Estimates for ideal, clean interfaces

formula  theory  remark  result
Ba(110) on MoO2(100) (tugarinovite structure)  ML-r²SCAN+rVV10  this method has passed no lab check, and failed one on pairs that react  ideal work of separation (W_sep) 1.9 J m⁻²
P63mc PbI2(0001) on P-4m2 AlInAs2(100) [zincblende (110)]  ML-r²SCAN+rVV10  -  separation work 0.2 J m⁻²
Pm-3m PaIr3(110) on Pnma SrSnO3(001)  ML-r²SCAN+rVV10  this method failed a lab check: work of separation  separation work 2.92 J m⁻²
film of MoP(0001) on LaRu2(100)  ML-r²SCAN+rVV10  -  separation work 4.06 J m⁻²
Fm-3m Ir(111) on I4/mcm Pt3Ge(112)  ML-r²SCAN+rVV10  -  separation work 3.81 J m⁻²
film of YNi2(111) on CrBr3(0001)  ML-r²SCAN+rVV10  this method failed a lab check: work of separation  separation work 0.97 J m⁻²
film of NiSi2(111) on Se(10-10)  ML-r²SCAN+rVV10  this method failed a lab check: work of separation  separation work 1.11 J m⁻²
I4/mcm Ta2Ni(211) on P63/mmc Ti(0001)  ML-r²SCAN+rVV10  -  separation work 4.81 J m⁻²